# Learned estimates of DFT results for known or invented materials

ML-r²SCAN+SOC gives La₂InCuSiTe₇ (space group Pm) a SOC-induced spin-splitting parameter α (conduction band) of 0.3041 eV Å.

ML-r²SCAN+SOC predicts that ZnGa₂GeAs₄ (space group I-42m) has a SOC-induced spin-splitting parameter α (conduction band) of 0.1013 eV Å.

ML-r²SCAN+SOC gives B₁₀H₇N₃ (space group P-1) a SOC-induced spin-splitting parameter α (conduction band) of 0.0000 eV Å.

ML-r²SCAN+SOC gives FrK₂TlI₄ (space group P2/m) a SOC-induced spin-splitting parameter α (conduction band) of 0.0000 eV Å.

ML-r²SCAN+SOC predicts that Rb3CaZn2F9 (space group P-3m1) has a SOC-induced spin-splitting parameter α (conduction band) of 0.0000 eV Å.

ML-r²SCAN+SOC gives Mg4CdSe5 (space group Fmmm) a SOC-induced spin-splitting parameter α (conduction band) of 0.0000 eV Å.

ML-r²SCAN+SOC predicts that C₂₄H₂₄I₂Se₂Si₂ (space group P-1) has a SOC-induced spin-splitting parameter α (conduction band) of 0.0000 eV Å.

ML-r²SCAN+SOC predicts that C₁₂H₁₆MgN₂O₈ (space group C2/m) has a SOC-induced spin-splitting parameter α (conduction band) of 0.0000 eV Å.